Estimated by a model fitted to DFT

Calculations on a film of tetragonal ZnSnP<sub>2</sub> (101) on orthorhombic MgGeN<sub>2</sub> (010) with surrogate r2SCAN+rVV10 yield a work per unit area to separate the interface into two free surfaces of 1.12 J m⁻².
Calculations on a film of trigonal Hf<sub>2</sub>N<sub>2</sub>S (0001) on rhombohedral MgB<sub>9</sub>N (0001) with surrogate r2SCAN+rVV10 yield a work per unit area to separate the interface into two free surfaces of 1.67 J m⁻².
Calculations on CoAl(110) on Ca-ended CaTiO3(010) (orthorhombic perovskite structure) with surrogate r2SCAN+rVV10 (remark: this method failed a lab check: a work of adhesion's change between two substrates) yield a reversible work per unit area to separate the interface into two free surfaces of 0.94 J m⁻².
With surrogate r2SCAN+rVV10, we obtain for a film of cubic PdCu<sub>3</sub> (110) on monoclinic Ta<sub>6</sub>S (100) a work per unit area to separate the interface into two free surfaces of 3.67 J m⁻².